Surrogate-model predictions

With ML-predicted DFT-r2SCAN, we obtain for Lu migration by the vacancy mechanism in NiSi in Pnma (orthorhombic, on Si's site, paired with a vacancy of Si) a migration barrier of 2.03 eV.
With ML-DFT-HSE06, we obtain for migration of the Sb interstitial in bulk 2H-WSe₂ in P6₃/mmc, no. 194 (charge state +1) a migration barrier of 1.03 eV.
Calculations on migration of the Se interstitial in fluorite-type CaF₂ in Fm3̄m, no. 225 (charge state +2) with ML-estimated DFT-r2SCAN yield a migration barrier of 1.38 eV.
With surrogate DFT-HSE06, we obtain for migration of the Ru interstitial in rhombohedral LiTaO₃ in R3c, no. 161 (charge state +2) a migration barrier of 2.47 eV.
Calculations on diffusion of the Pt_C-V_C complex in diamond-cubic C in Fd3̄m, no. 227 (charge state +2) with estimated DFT-r2SCAN yield a migration barrier of 9.07 eV.
Calculations on migration of the He interstitial in zincblende ZnTe in F4̄3m, no. 216 (charge state 0) with estimated DFT-HSE06 yield a migration barrier of 0.57 eV.
With surrogate DFT-r2SCAN, we obtain for diffusion of the In_Si-V_Si complex in fluorite-type CoSi₂ in Fm3̄m, no. 225 a migration barrier of 2.2 eV.
With surrogate DFT-r2SCAN, we obtain for diffusion of the B_Hf-V_Hf complex in monoclinic HfO₂ in P2₁/c, no. 14 (charge state -5) a migration barrier of 1.77 eV.
With ML-estimated DFT-r2SCAN, we obtain for migration of the Pt interstitial in tetragonal ZrO₂ in P4₂/nmc, no. 137 (charge state +4) a migration barrier of 2.83 eV.
With surrogate DFT-r2SCAN, we obtain for migration of the Zr interstitial in rutile SnO₂ in P4₂/mnm, no. 136 (charge state +2) a migration barrier of 1.55 eV.
With ML-estimated DFT-HSE06, we obtain for migration of the Ca interstitial in cuprite Cu₂O in Pn3̄m, no. 224 (charge state +2) a migration barrier of 0.3 eV.
Calculations on migration of the Mn interstitial in 4H-SiC in P6₃mc, no. 186 (charge state +2) with ML-estimated DFT-r2SCAN yield a migration barrier of 2.88 eV.
Calculations on migration of the vanadium interstitial in zincblende GaP in F4̄3m, no. 216 (charge state +1) with surrogate DFT-HSE06 yield a migration barrier of 1.01 eV.
With ML-predicted DFT-r2SCAN, we obtain for diffusion of the I_O-V_O complex in α-quartz GeO₂ in P3₁21, no. 152 (charge state +3) a migration barrier of 2.91 eV.
With ML-DFT-r2SCAN, we obtain for migration of the Pt interstitial in zincblende BAs in F4̄3m, no. 216 (charge state 0) a migration barrier of 1.23 eV.
Calculations on Li migration by the vacancy mechanism in Sc2O3 in Ia-3 (bixbyite, on Sc's site, paired with a vacancy of Sc, charge -5) with estimated DFT-r2SCAN yield a migration barrier of 1.78 eV.